Q: What does ML-DFT-HSE06 give for CaCrMoO6 (space group P-31c)?
A: The ε_inf is 4.91.

Task: estimate the ML-r²SCAN and r²SCAN+rVV10 result for CrO3 (space group Pc).
Answer: ε_inf 4.14

Q: What does ML-DFT-r2SCAN give for LiBeSbS4 (space group I-4)?
A: The high-frequency dielectric constant ε∞ (r2SCAN) is 5.21.

Q: What does ML-DFT-r2SCAN give for Cd2PI2 (space group P2_1/c)?
A: The high-frequency dielectric constant ε∞ (r2SCAN) is 6.40.